Estimates for ideal, clean interfaces

| formula | theory | remark | result |
|---|---|---|---|
| orthorhombic VB(001)/orthorhombic Ag2BaSnSe4(010) interface | estimated r2SCAN+rVV10 | this method failed a lab check: work of separation | work of separation per unit area 1.87 J m-2 |
| Sr(001) on O-terminated PtCoO2(0001) (delafossite type) | estimated r2SCAN+rVV10 | this method has passed no lab check, and failed one on pairs that react | interface separation energy 4.38 J m-2 |
| tetragonal SrGa4(103)/orthorhombic IrSi(011) interface | estimated r2SCAN+rVV10 | - | work of separation per unit area 2.26 J m-2 |
| monoclinic Pt3Si(11-1)/cubic LaRh2(111) interface | estimated r2SCAN+rVV10 | - | work of separation per unit area 3.43 J m-2 |
| hexagonal Nd(0001)/cubic TbTe(100) interface | estimated r2SCAN+rVV10 | - | work of separation per unit area 1.45 J m-2 |
| Pmmn CuTe(001) on I4/mcm Ba3SiO5(112) | estimated r2SCAN+rVV10 | this method failed a lab check: work of separation | work of separation per unit area 0.35 J m-2 |
| cubic ZnS(110)/rhombohedral BaTiF6(11-20) interface | estimated r2SCAN+rVV10 | - | work of separation per unit area 0.22 J m-2 |
| Zr(0001) on Mo-terminated Mo3Si(001) (A15 type) | estimated r2SCAN+rVV10 | this method has passed no lab check, and failed one on pairs that react | interface separation energy 4.1 J m-2 |
| Sr(111) on CoSi(001) (FeSi type) | estimated r2SCAN+rVV10 | this method has passed no lab check, and failed one on pairs that react | interface separation energy 2.07 J m-2 |
| trigonal Ti3O(0001)/trigonal GeO2(10-10) interface | estimated r2SCAN+rVV10 | this method failed a lab check: work of separation | work of separation per unit area 4.62 J m-2 |
| Fm-3m Rb2TeCl6(111) on Fm-3m K2SnCl6(111) | estimated r2SCAN+rVV10 | - | work of separation per unit area 0.3 J m-2 |
| W(110) [Im-3m]/hexagonal GaN(11-20) interface | estimated r2SCAN+rVV10 | this method failed a lab check: work of separation | work of separation per unit area 3.04 J m-2 |
| hexagonal Ru(0001)/cubic Rb3AuO(110) interface | estimated r2SCAN+rVV10 | this method failed a lab check: work of separation | work of separation per unit area 0.61 J m-2 |
| Ni(111) on Ru-terminated RuSi(111) (caesium chloride type) | estimated r2SCAN+rVV10 | this method has passed no lab check, and failed one on pairs that react | interface separation energy 3.71 J m-2 |
| hexagonal MoP(10-10)/rhombohedral Sb(0001) interface | estimated r2SCAN+rVV10 | - | work of separation per unit area 0.73 J m-2 |
| orthorhombic ZrGe2(010)/cubic LaH2(110) interface | estimated r2SCAN+rVV10 | - | work of separation per unit area 2.1 J m-2 |
| Ca(111) on YB-ended YB2(11−21) (aluminium diboride structure) | estimated r2SCAN+rVV10 | this method has passed no lab check, and failed one on pairs that react | interface separation energy 1.93 J m-2 |
| R-3c TeO3(01-12) on P21/c TaON(100) | estimated r2SCAN+rVV10 | - | work of separation per unit area 2.51 J m-2 |
| orthorhombic HfSi2(010)/tetragonal Nb3B2(100) interface | estimated r2SCAN+rVV10 | - | work of separation per unit area 4.23 J m-2 |
| hexagonal La10Si8O3(10-10)/hexagonal Zr(0001) interface | estimated r2SCAN+rVV10 | - | work of separation per unit area 2.55 J m-2 |
| hexagonal Sr(10-10)/tetragonal CuGaTe2(110) interface | estimated r2SCAN+rVV10 | this method failed a lab check: work of separation | work of separation per unit area 1.46 J m-2 |
| Fm-3m InTe(100) on Fm-3m ThSe(100) | estimated r2SCAN+rVV10 | - | work of separation per unit area 1.28 J m-2 |
| hexagonal Ti3Al(0001)/cubic Cu(110) interface | estimated r2SCAN+rVV10 | - | work of separation per unit area 3.84 J m-2 |
| orthorhombic SiS2(110)/tetragonal PrOCl(001) interface | estimated r2SCAN+rVV10 | - | work of separation per unit area 0.24 J m-2 |
| Cmc21 Ag2GeS3(100) on F-43m CdTe(110) | estimated r2SCAN+rVV10 | - | work of separation per unit area 0.26 J m-2 |
| Pd(001) on TaC(001) (rock salt type) | estimated r2SCAN+rVV10 | this method has passed no lab check, and failed one on pairs that react | interface separation energy 3.32 J m-2 |
| hexagonal Ti3AlC2(0001)/hexagonal Lu(0001) interface | estimated r2SCAN+rVV10 | - | work of separation per unit area 3.24 J m-2 |
| cubic NaI(100)/cubic NaF(100) interface | estimated r2SCAN+rVV10 | - | work of separation per unit area 0.29 J m-2 |
| orthorhombic Pd2B(010)/orthorhombic Cu2ZnSiS4(010) interface | estimated r2SCAN+rVV10 | this method failed a lab check: work of separation | work of separation per unit area 1.05 J m-2 |
| orthorhombic BaPd(010)/tetragonal TiAl(110) interface | estimated r2SCAN+rVV10 | - | work of separation per unit area 1.03 J m-2 |
| Fm-3m Cu(111) on Fm-3m Li2S(111) | estimated r2SCAN+rVV10 | this method failed a lab check: work of separation | work of separation per unit area 0.75 J m-2 |
| cubic YbIn(100)/cubic Cu3TaTe4(100) interface | estimated r2SCAN+rVV10 | this method failed a lab check: work of separation | work of separation per unit area 1.46 J m-2 |